# Surrogate-model predictions for real and hypothetical materials (not simulated directly)

[ML-r2SCAN] hexagonal Sr2Ga3Zn (P-6m2): reflectance (λ = 550 nm) = 48 %
[ML-r2SCAN] orthorhombic Hg3Cd2 (Fdd2): reflectance (λ = 550 nm) = 78 %
[ML-r2SCAN] tetragonal HfPd7Sb2 (I4/mmm): reflectance (λ = 550 nm) = 61 %
[ML-r2SCAN] tetragonal Sc3Zn2Si (P4/mmm): reflectance (λ = 550 nm) = 54 %
[ML-r2SCAN] AlHf3P2 (P63/mmc): reflectance (λ = 550 nm) = 55 %
[ML-r2SCAN] orthorhombic ScZrFe2Al4 (Amm2): reflectance (λ = 550 nm) = 52 %
[ML-r2SCAN] tetragonal Sc9Be2Zn12Pd2Rh6 (P4mm): reflectance (λ = 550 nm) = 52 %
[ML-r2SCAN] cubic CrCoPtIn (F-43m): reflectance (λ = 550 nm) = 51 %
[ML-r2SCAN+rVV10] monoclinic In2As4Ge (Cm): reflectance (λ = 550 nm) = 44 %
[ML-r2SCAN] tetragonal Mn3Ag (P4/mmm): reflectance (λ = 550 nm) = 45 %
[ML-r2SCAN] trigonal Ca2Al5 (P3m1): reflectance (λ = 550 nm) = 63 %
[ML-r2SCAN] OsZnAl2 (Cmme): reflectance (λ = 550 nm) = 47 %